Surrogate-model predictions

According to surrogate HSE06, the (Fe_Hf–W_Hf) defect complex in ferroelectric orthorhombic HfO2 (remark: shallow levels aren't counted) has a transition level above valence band (+1/0) of 2.95 eV.
At the ML-estimated HSE06 level, the (Si_O–W_Ti) defect complex in rutile TiO2 (P4_2/mnm, tetragonal) (remark: shallow levels aren't counted) shows a transition level above valence band (+8/+6) of 1.75 eV.
According to estimated HSE06, the (Fe_Mg–Zr_Mg) defect complex in MgO (remark: shallow levels aren't counted) has a transition level above valence band (0/-1) of 6.02 eV.
According to ML-predicted HSE06, Mo on In's site next to interstitial P in zinc-blende InP (F-43m) (remark: shallow levels aren't counted) has a transition level above valence band (+1/0) of 0.72 eV.
According to ML-HSE06, Be on Ge's site next to a vacancy of Ge in zinc-blende SiGe (F-43m) (an ordered alloy) (remark: shallow levels aren't counted) has a transition level above valence band (-2/-3) of 0.98 eV.
According to surrogate HSE06, the (F_Si–C_i) defect complex in 4H-SiC (P6_3mc, hexagonal) (remark: shallow levels aren't counted) has a transition level above valence band (+1/0) of 1.61 eV.
At the ML-predicted HSE06 level, the (K_Si–P_Si) defect complex in beta-Si3N4 (remark: shallow levels aren't counted) shows a transition level above valence band (+1/0) of 0.8 eV.
At the ML-estimated HSE06 level, Hf on La's site next to In on Al's site in rhombohedral LaAlO3 (R-3c) (remark: shallow levels aren't counted) shows a transition level above valence band (+1/0) of 4.82 eV.
At the surrogate HSE06 level, the (Cl_O–O_i) defect complex in corundum (Al2O3) (remark: shallow levels aren't counted) shows a transition level above valence band (+3/+2) of 0.15 eV.
According to ML-HSE06, the (Be_W–Na_W) defect complex in 2H-WSe2 (remark: shallow levels aren't counted) has a transition level above valence band (-3/-4) of 1.44 eV.
According to ML-predicted HSE06, the (Te_O–F_i) defect complex in rutile GeO2 (remark: shallow levels aren't counted) has a transition level above valence band (+5/+3) of 0.2 eV.
At the ML-HSE06 level, the (Ga_Zr–S_O) defect complex in monoclinic ZrO2 (remark: shallow levels aren't counted) shows a transition level above valence band (+1/-1) of 2.23 eV.
At the surrogate HSE06 level, the (Zn_In–Na_i) defect complex in cubic In2O3 (remark: shallow levels aren't counted) shows a transition level above valence band (+1/0) of 0.43 eV.
According to surrogate HSE06, Ag on Hf's site next to Ge on Hf's site in HfSiO4 (I41/amd) (remark: shallow levels aren't counted) has a transition level above valence band (+1/0) of 0.28 eV.
At the ML-HSE06 level, the (Ti_Hf–Li_i) defect complex in ZrHfO4 (Pc, monoclinic) (atomically ordered alloy) (remark: shallow levels aren't counted) shows a transition level above valence band (+2/+1) of 0.48 eV.
According to ML-HSE06, Ba on Ti's site next to Fe on Ti's site in tetragonal SrTiO3 (I4/mcm) (remark: shallow levels aren't counted) has a transition level above valence band (-2/-3) of 1.57 eV.
At the ML-predicted HSE06 level, Ag on Si's site next to Ag on Si's site in diamond cubic Si (Fd-3m) (remark: shallow levels aren't counted) shows a transition level above valence band (-1/-2) of 1.05 eV.
According to ML-predicted HSE06, the (Re_Si–Sc_Si) defect complex in quartz (SiO2) (P3_221, trigonal) (remark: shallow levels aren't counted) has a transition level above valence band (+1/0) of 2.61 eV.
According to ML-HSE06, the (P_C–Cr_i) defect complex in C (Fd-3m, cubic) (remark: shallow levels aren't counted) has a transition level above valence band (+2/+1) of 2.23 eV.
According to ML-predicted HSE06, Cd on Ga's site next to Ni on Ga's site in zinc-blende GaP (F-43m) (remark: shallow levels aren't counted) has a transition level above valence band (-1/-2) of 0.74 eV.
At the ML-estimated HSE06 level, the (Li_i–Sn_i) defect complex in rutile SnO2 (remark: shallow levels aren't counted) shows a transition level above valence band (+3/+2) of 2.56 eV.
According to ML-predicted HSE06, the (Cl_Se–Ti_Zn) defect complex in ZnSe (remark: shallow levels aren't counted) has a transition level above valence band (+3/+2) of 0.35 eV.
At the surrogate HSE06 level, the (P_Si–Be_i) defect complex in sinoite (Si2N2O) (remark: shallow levels aren't counted) shows a transition level above valence band (+3/+1) of 2.14 eV.
At the surrogate HSE06 level, Cu on B's site next to interstitial Be in hexagonal BN (remark: shallow levels aren't counted) shows a transition level above valence band (0/-1) of 4.22 eV.